Approximate values from a learned model.

ML-HSE06 + SOC predicts that Hg0.4375Cd0.5625Te/CdTe on Hg0.25Zn0.75Te(001) (remark: this method failed a lab check) has an electron barrier from the first layer into the second of 0.5 eV. ML-HSE06 + SOC gives Hg₀.₃₁₂₅Zn₀.₆₈₇₅S₀.₃₁₂₅Se₀.₆₈₇₅/InₓGa₁₋ₓAs (x = 0.125) (substrate: Ge(110)) (remark: this method failed a lab check) an electron barrier from the first layer into the second of 0.4 eV. ML-HSE06 + SOC gives In₀.₆₂₅Al₀.₃₇₅As₀.₆₈₇₅Sb₀.₃₁₂₅/InₓGa₁₋ₓSb (x = 0.125) (substrate: InP(001)) (remark: this method failed a lab check) an electron barrier from the first layer into the second of 0.3 eV. ML-HSE06 + SOC predicts that InSb/In₀.₆₈₇₅Ga₀.₃₁₂₅As₀.₄₃₇₅Sb₀.₅₆₂₅ (substrate: InP(001)) (remark: this method failed a lab check) has an electron barrier from the first layer into the second of -0.2 eV. ML-HSE06 + SOC predicts that GaSb/CdS0.6875Se0.125Te0.1875 on InP(001) (remark: this method failed a lab check) has an electron barrier from the first layer into the second of -0.8 eV. ML-HSE06 + SOC gives GaAs/AlAs₁₋ₓPₓ (x = 0.0625) (substrate: InP(001)) (remark: this method failed a lab check) an electron barrier from the first layer into the second of 0.3 eV. ML-HSE06 + SOC predicts that In₀.₅₆₂₅Al₀.₄₃₇₅As₀.₆₂₅P₀.₃₇₅/In₀.₅Al₀.₅As₀.₇₅Sb₀.₂₅ (substrate: GaSb(001)) (remark: this method failed a lab check) has an electron barrier from the first layer into the second of 0.0 eV. ML-HSE06 + SOC predicts that AlₓGa₁₋ₓAs (x = 0.5625)/InₓGa₁₋ₓAs (x = 0.4375) (substrate: GaAs(001)) (remark: this method failed a lab check) has an electron barrier from the first layer into the second of -0.7 eV. ML-HSE06 + SOC predicts that GaAs₁₋ₓSbₓ (x = 0.875)/AlₓGa₁₋ₓSb (x = 0.75) (substrate: GaAs₀.₁₂₅Sb₀.₈₇₅(001)) (remark: this method failed a lab check) has an electron barrier from the first layer into the second of 0.5 eV. ML-HSE06 + SOC predicts that AlAs₁₋ₓPₓ (x = 0.4375)/In₀.₄₃₇₅Al₀.₄₃₇₅Ga₀.₁₂₅P (substrate: GaAs(110)) (remark: this method failed a lab check) has an electron barrier from the first layer into the second of 0.2 eV. ML-HSE06 + SOC predicts that GaAs/Si₁₋ₓGeₓ (x = 0.53125) (substrate: Ge(110)) (remark: this method failed a lab check) has an electron barrier from the first layer into the second of -0.1 eV. ML-HSE06 + SOC predicts that InₓAl₁₋ₓAs (x = 0.8125)/In₀.₇₅Al₀.₂₅As₀.₇₅P₀.₂₅ (substrate: GaAs(001)) (remark: this method failed a lab check) has an electron barrier from the first layer into the second of 0.2 eV.